Surrogate-model predictions

h-boron nitride, complex of a germanium substitutional on boron and antisite boron on the nitrogen sublattice (GeB–BN) by ML-predicted HSE06 (remark: shallow levels aren't counted) => transition level ε(-/0) measured from the VBM 3.13 eV